These notes report only estimates from a machine-learned model of what the named methods would give, not calculations or measurements. Some random noise has been added.

We report the estimated HSE06 binding energy (separated minus paired, all defects neutral) for the Se-on-Ge substitution directly beside the Ag_i defect in SiGe, ordered as zinc blende (the real alloy is random) as 0.51 eV.
For a single Ba atom replacing Ge and the Mg-on-Si substitution side by side in SiGe, ordered as zinc blende (the real alloy is random), the pair stabilization energy (energy saved by combining two neutral defects into a neutral complex) expected from estimated HSE06 is 1.8 eV.
For a system consisting of Au substituting for Si in the first coordination shell of an extra F atom between lattice sites in SiGe, the estimated HSE06 neutral complex binding energy is 1.1 eV.
Note that the estimated HSE06 pair binding energy (neutral charge states, negative if unbound) for the Nb-on-Ge substitution and one In atom in place of a host Ge atom in adjacent positions in the SiGe (F-43m) lattice is about 1.36 eV.
Estimated HSE06 | Si with the B-on-Si substitution sitting right next to the Sc_i defect (remark: all defects neutral) | defect-defect binding energy | 1.57 eV
At the estimated HSE06 level, the binding energy (cost of moving the two defects far apart, all species neutral) for the nearest-neighbour configuration of P substituting for Si and an interstitial O atom in SiGe, ordered as zinc blende (the real alloy is random) is 0.5 eV.
The estimated HSE06 overall binding energy for a single Sb4V defect in silicon (remark: all defects neutral) is 6.02 eV.
Property: cumulative binding energy; system: the BSb3V cluster in Ge (remark: all defects neutral); estimated HSE06 value: 5.1 eV.
Applied to one Se atom in place of a host Si atom and F occupying one Si site in adjacent positions in the Si (Fd-3m) lattice, estimated HSE06 gives the pair stabilization energy (energy saved by combining two neutral defects into a neutral complex) as 2.5 eV.
